Neural-network predictions for known or invented materials (not simulated directly).

According to ML-r2SCAN+rVV10, bilayer FeSiSe3 (remark: this method failed a lab check) has a work of separation W_sep of 0.273 J/m^2. According to ML-r2SCAN+rVV10, double-layer NaSbO₂ (remark: this method failed a lab check) has a work of separation W_sep of 0.317 J/m^2. According to ML-r2SCAN+rVV10, bilayer MoNF3 (remark: this method failed a lab check) has a work of separation W_sep of 0.226 J/m^2. According to ML-r2SCAN+rVV10, double-layer Rb₂BrF(H₂O) (remark: this method failed a lab check) has a work of separation W_sep of 0.436 J/m^2. At the ML-r2SCAN+rVV10 level, double-layer VI₂ (remark: this method failed a lab check) shows a work of separation W_sep of 0.206 J/m^2. According to ML-r2SCAN+rVV10, double-layer TiTeS (remark: this method failed a lab check) has a work of separation W_sep of 0.319 J/m^2. At the ML-r2SCAN+rVV10 level, double-layer CuC₂Te₂O₆F₆ (remark: this method failed a lab check) shows a work of separation W_sep of 0.282 J/m^2. According to ML-r2SCAN+rVV10, double-layer Sr₂CdO₂Br₂ (remark: this method failed a lab check) has a work of separation W_sep of 0.319 J/m^2. According to ML-r2SCAN+rVV10, double-layer ZnZr₄H₂O₄(H₂O)₂ (remark: this method failed a lab check) has a work of separation W_sep of 0.525 J/m^2. At the ML-r2SCAN+rVV10 level, double-layer Ta₂PtSe₆ (remark: this method failed a lab check) shows a work of separation W_sep of 0.343 J/m^2. According to ML-r2SCAN+rVV10, double-layer CaHBr (remark: this method failed a lab check) has a work of separation W_sep of 0.278 J/m^2. At the ML-r2SCAN+rVV10 level, bilayer YCl3 (remark: this method failed a lab check) shows a work of separation W_sep of 0.149 J/m^2. At the ML-r2SCAN+rVV10 level, double-layer NiCl(OH) (remark: this method failed a lab check) shows a work of separation W_sep of 0.460 J/m^2. According to ML-r2SCAN+rVV10, double-layer GaTe (remark: this method failed a lab check) has a work of separation W_sep of 0.232 J/m^2. At the ML-r2SCAN+rVV10 level, two-layer NbTe₂Br₂ (bulk space group 12) (remark: this method failed a lab check) shows a work of separation W_sep of 0.239 J/m^2. According to ML-r2SCAN+rVV10, double-layer PdS₂ (remark: this method failed a lab check) has a work of separation W_sep of 0.400 J/m^2. At the ML-r2SCAN+rVV10 level, double-layer LaBr(OH)₂ (remark: this method failed a lab check) shows a work of separation W_sep of 0.628 J/m^2. According to ML-r2SCAN+rVV10, bilayer SnAs (remark: this method failed a lab check) has a work of separation W_sep of 0.356 J/m^2. According to ML-r2SCAN+rVV10, double-layer Au₂S₅ (remark: this method failed a lab check) has a work of separation W_sep of 0.315 J/m^2. According to ML-r2SCAN+rVV10, double-layer SnCPH₃O₃ (remark: this method failed a lab check) has a work of separation W_sep of 0.205 J/m^2. At the ML-r2SCAN+rVV10 level, double-layer Mg(OH)₂ (remark: this method failed a lab check) shows a work of separation W_sep of 0.553 J/m^2. At the ML-r2SCAN+rVV10 level, double-layer Co₃S₄ (remark: this method failed a lab check) shows a work of separation W_sep of 0.478 J/m^2. According to ML-r2SCAN+rVV10, double-layer Nb₂GeTe₄ (remark: this method failed a lab check) has a work of separation W_sep of 0.328 J/m^2. According to ML-r2SCAN+rVV10, double-layer LiReO₂F₄ (remark: this method failed a lab check) has a work of separation W_sep of 0.296 J/m^2. At the ML-r2SCAN+rVV10 level, double-layer Y₅P₂S₄ (remark: this method failed a lab check) shows a work of separation W_sep of 0.324 J/m^2. At the ML-r2SCAN+rVV10 level, bilayer Mn3Te4 (remark: this method failed a lab check) shows a work of separation W_sep of 0.505 J/m^2. At the ML-r2SCAN+rVV10 level, double-layer LiOH₃Pd (remark: this method failed a lab check) shows a work of separation W_sep of 0.497 J/m^2. At the ML-r2SCAN+rVV10 level, double-layer MnS (remark: this method failed a lab check) shows a work of separation W_sep of 0.381 J/m^2. According to ML-r2SCAN+rVV10, double-layer PdSbS (remark: this method failed a lab check) has a work of separation W_sep of 0.504 J/m^2. At the ML-r2SCAN+rVV10 level, double-layer Cd₂Al₂Te₅ (remark: this method failed a lab check) shows a work of separation W_sep of 0.247 J/m^2. According to ML-r2SCAN+rVV10, bilayer Nb2PtS6 (remark: this method failed a lab check) has a work of separation W_sep of 0.352 J/m^2. At the ML-r2SCAN+rVV10 level, double-layer Zr₂PS₂ (remark: this method failed a lab check) shows a work of separation W_sep of 0.327 J/m^2.